Surrogate-model predictions

corundum (Al2O3), Y atom occupying an Al lattice site neighboring an As atom occupying an O lattice site; surrogate DFT-HSE06; Eb ((As_O-Y_Al)^{0} formed from As_O^{0} + Y_Al^{0}, energy cost of separating the pair) 0.27 eV
diamond cubic Si in Fd-3m, K interstitial neighboring Be at a substitutional site; ML-predicted DFT-HSE06; Eb (Fermi level at the conduction band minimum, energy cost of separating the pair) 0.97 eV
β-Si3N4, P atom occupying a Si lattice site neighboring a Hf atom occupying a Si lattice site; ML-estimated DFT-HSE06; Eb ((Hf_Si-P_Si)^{3-} formed from Hf_Si^{2-} + P_Si^{-}, energy cost of separating the pair) 1.08 eV
wurtzite AlN in P63mc, Ag on Al's site next to C on N's site; estimated DFT-HSE06; Eb (neutral defects, energy cost of separating the pair) 1.33 eV
cubic C in Fd-3m, C vacancy neighboring Pt at a substitutional site; estimated DFT-HSE06; Eb ((Pt_C-V_C)^{+} formed from Pt_C^{+} + V_C^{0}, energy cost of separating the pair) 8.68 eV
HfO2 in Pca21, La on Hf's site next to interstitial Be; estimated DFT-HSE06; Eb (neutral defects, energy cost of separating the pair) 3.32 eV
sphalerite ZnSe, Fe atom occupying a Zn lattice site neighboring a Be atom occupying a Zn lattice site; estimated DFT-HSE06; Eb (Fermi level at the conduction band minimum, energy cost of separating the pair) 0.1 eV
monoclinic ZrO2 in P2_1/c, Nb atom occupying a Zr lattice site neighboring an In atom occupying a Zr lattice site; estimated DFT-HSE06; Eb ((In_Zr-Nb_Zr)^{+} formed from In_Zr^{0} + Nb_Zr^{+}, energy cost of separating the pair) 0.13 eV
4H-SiC, Li interstitial neighboring a Ga atom occupying a Si lattice site; surrogate DFT-HSE06; Eb ((Ga_Si-Li_i)^{0} formed from Ga_Si^{-} + Li_i^{+}, energy cost of separating the pair) 0.78 eV
diamond-cubic Ge in Fd-3m, Cr interstitial neighboring As at a substitutional site; ML-predicted DFT-HSE06; Eb (neutral defects, energy cost of separating the pair) 0.26 eV
tetragonal ZrSiO4 in I4_1/amd, Ta atom occupying a Si lattice site neighboring a Ga atom occupying an O lattice site; estimated DFT-HSE06; Eb (Fermi level at the valence band maximum, energy cost of separating the pair) -0.83 eV
A-La2O3, Zn atom occupying a La lattice site neighboring a Cl atom occupying an O lattice site; estimated DFT-HSE06; Eb ((Cl_O-Zn_La)^{4+} formed from Cl_O^{3+} + Zn_La^{+}, energy cost of separating the pair) 1.25 eV
zinc-blende ZnS, Be interstitial neighboring a Se atom occupying a S lattice site; surrogate DFT-HSE06; Eb ((Se_S-Be_i)^{2+} formed from Se_S^{0} + Be_i^{2+}, energy cost of separating the pair) 0.11 eV
α-SnO in P4/nmm, Co interstitial neighboring a Sn-site vacancy; ML-DFT-HSE06; Eb ((V_Sn-Co_i)^{0} formed from V_Sn^{2-} + Co_i^{2+}, energy cost of separating the pair) 2.29 eV
wurtzite GaN in P63mc, C on N's site next to Sr on Ga's site; ML-predicted DFT-HSE06; Eb (neutral defects, energy cost of separating the pair) 0.84 eV
CaF2 in Fm-3m, As on Ca's site next to Ga on Ca's site; surrogate DFT-HSE06; Eb ((As_Ca-Ga_Ca)^{4-} formed from As_Ca^{3-} + Ga_Ca^{-}, energy cost of separating the pair) 0.55 eV
cubic GaAs, Sr atom occupying a Ga lattice site neighboring an In atom occupying a Ga lattice site; surrogate DFT-HSE06; Eb (Fermi level in the middle of the gap, energy cost of separating the pair) -0.03 eV
monoclinic indium gallium zinc oxide InGaZnO4 in P2/m, Mg atom occupying a Ga lattice site neighboring an Al atom occupying a Zn lattice site, an ordered alloy; ML-DFT-HSE06; Eb ((Al_Zn-Mg_Ga)^{0} formed from Al_Zn^{+} + Mg_Ga^{-}, energy cost of separating the pair) 0.41 eV
wurtzite ZnO, Co interstitial neighboring a Hf atom occupying a Zn lattice site; ML-estimated DFT-HSE06; Eb ((Hf_Zn-Co_i)^{4+} formed from Hf_Zn^{2+} + Co_i^{2+}, energy cost of separating the pair) -1.76 eV
anatase TiO2, F interstitial neighboring an As atom occupying an O lattice site; estimated DFT-HSE06; Eb (neutral defects, energy cost of separating the pair) 2.13 eV
cubic BAs, Ga atom occupying a B lattice site neighboring a Fe atom occupying a B lattice site; ML-predicted DFT-HSE06; Eb ((Fe_B-Ga_B)^{+} formed from Fe_B^{+} + Ga_B^{0}, energy cost of separating the pair) 0.09 eV
zinc-blende GaP in F-43m, Ga-site vacancy neighboring an In atom occupying a Ga lattice site; ML-estimated DFT-HSE06; Eb (Fermi level at the conduction band minimum, energy cost of separating the pair) 0.1 eV
CuAu-I ordered GaInAs2, K atom occupying a Ga lattice site neighboring a F atom occupying an As lattice site, an ordered alloy; ML-estimated DFT-HSE06; Eb ((F_As-K_Ga)^{0} formed from F_As^{2+} + K_Ga^{2-}, energy cost of separating the pair) 2.59 eV
rutile GeO2 in P42/mnm, Be on Ge's site next to Ti on Ge's site; surrogate DFT-HSE06; Eb ((Be_Ge-Ti_Ge)^{+} formed from Be_Ge^{+} + Ti_Ge^{0}, energy cost of separating the pair) 0.25 eV
β-Ga2O3, F interstitial neighboring a F atom occupying an O lattice site; ML-estimated DFT-HSE06; Eb ((F_O-F_i)^{0} formed from F_O^{+} + F_i^{-}, energy cost of separating the pair) 1.17 eV
molybdenite (MoS2) in P6_3/mmc, N atom occupying a S lattice site neighboring a B atom occupying a Mo lattice site; ML-DFT-HSE06; Eb ((B_Mo-N_S)^{0} formed from B_Mo^{0} + N_S^{0}, energy cost of separating the pair) 0.38 eV
rhombohedral LaAlO3 in R-3c, N on O's site next to interstitial C; ML-estimated DFT-HSE06; Eb ((N_O-C_i)^{3-} formed from N_O^{-} + C_i^{2-}, energy cost of separating the pair) -0.05 eV
h-BN in P63/mmc, Hf on B's site next to interstitial O; ML-estimated DFT-HSE06; Eb (Fermi level at the conduction band minimum, energy cost of separating the pair) 1.69 eV
sinoite (Si2N2O), Te atom occupying an O lattice site neighboring a Na atom occupying a Si lattice site; estimated DFT-HSE06; Eb ((Na_Si-Te_O)^{2-} formed from Na_Si^{2-} + Te_O^{0}, energy cost of separating the pair) 2.41 eV
alpha-quartz SiO2, Be atom occupying a Si lattice site neighboring a Be atom occupying a Si lattice site; ML-estimated DFT-HSE06; Eb (neutral defects, energy cost of separating the pair) 2.48 eV
wurtzite BeO in P6_3mc, Na atom occupying a Be lattice site neighboring a Ge atom occupying a Be lattice site; ML-estimated DFT-HSE06; Eb (Fermi level at the valence band maximum, energy cost of separating the pair) -0.15 eV
cubic In2O3, Te atom occupying an O lattice site neighboring a Li atom occupying an In lattice site; surrogate DFT-HSE06; Eb ((Li_In-Te_O)^{2-} formed from Li_In^{2-} + Te_O^{0}, energy cost of separating the pair) 1.09 eV